Surrogate-model predictions

Formula & Symmetry & System & Method & Remark & Result \\
\hline
wurtzite AlN & P63mc & selenium in place of one nitrogen atom next to a Si_Al substitution & estimated HSE06 & shallow levels aren't counted & position of the +2/+1 level above the VBM 4.23 eV \\
β-Si3N4 & - & nearest-neighbour pair of C on the N sublattice and Sc substituting for Si & surrogate HSE06 & shallow levels aren't counted & E(0/-1) − E_VBM 2.03 eV \\
molybdenite (MoS2) & P63/mmc & Sc_Mo-Ta_Mo complex & ML-predicted HSE06 & shallow levels aren't counted & transition level above valence band (-1/-2) 0.4 eV \\
polar orthorhombic HfO2 & - & Si at a Hf site beside an In_Hf substitution & ML-predicted HSE06 & shallow levels aren't counted & +2/+1 level relative to the VBM 0.41 eV \\
4H-SiC & - & single Cu interstitial and the Si vacancy side by side & ML-HSE06 & shallow levels aren't counted & transition level above valence band (-2/-3) 2.92 eV \\
beta-Ga2O3 & C2/m & Si occupying one O site adjacent to the Be-on-Ga substitution & ML-estimated HSE06 & shallow levels aren't counted & thermodynamic charge transition level (+5/+3) from the valence band 1.57 eV \\
fluorite CaF2 & - & Ca on the F sublattice and N occupying one F site on neighbouring sites & estimated HSE06 & shallow levels aren't counted & transition level above valence band (+2/+1) 3.96 eV \\
B4 ZnO & - & Ag-on-Zn substitution paired with interstitial F at nearest-neighbour distance & ML-HSE06 & shallow levels aren't counted & transition level above valence band (-1/-2) 1.89 eV \\
antiferrodistortive SrTiO3 & - & nearest-neighbor pair of a titanium atom at an interstitial site and substitutional hafnium on the strontium sublattice & ML-predicted HSE06 & shallow levels aren't counted & transition level above valence band (+4/+3) 3.08 eV \\
bixbyite In2O3 & - & vacancy on the In site beside Zn on the In site & estimated HSE06 & shallow levels aren't counted & thermodynamic charge transition level (+1/0) from the valence band 1.03 eV \\
diamond cubic Si & - & interstitial vanadium atom adjacent to a substitutional Pt dopant & estimated HSE06 & shallow levels aren't counted & (+1/0) charge transition level above the VBM 0.62 eV \\
cuprite Cu2O & - & Cl on O's site next to interstitial K & ML-predicted HSE06 & shallow levels aren't counted & location of ε(+2/0) above the valence band edge 0.75 eV \\